# Output of a DFT surrogate for real and hypothetical materials

When the interface between CoGa$_3$ and AlGaN$_2$ (10$\bar{1}$0) is calculated with ML-r2SCAN meta-GGA, the interface energy E$_{int}$ is 1.58 J/m².
When the (001) surface of Fe2Cu9As3Pd27 (space group I4mm) is calculated with ML-r2SCAN meta-GGA, the E$_{surf}$ is 1.38 J/m².